At the ML-hybrid DFT (HSE06) level, LaSc7Cu8PbS8O7 (P212121) shows a high-frequency dielectric constant of 7.13.
At the ML-r2SCAN with HSE06 band edges level, Pd2Ga on top of Ga2AsSb(001) (remark: this method failed a lab check) shows a Schottky barrier to the conduction band of 0.19 eV.
At the ML-r2SCAN+rVV10 level, glassy Si0.75Al0.16B0.09O0.33N1.03 (remark: a learned potential made the glass) shows a formation energy of -1.48 eV atom⁻¹.
At the ML-r2SCAN with hybrid band edges level, amorphous Ga0.9Ta0.1O1.6 on 4H-SiC (remark: a learned potential made the glass; this method failed a lab check) shows a conduction band discontinuity ΔE_c (positive if higher in the insulator) of -0.68 eV.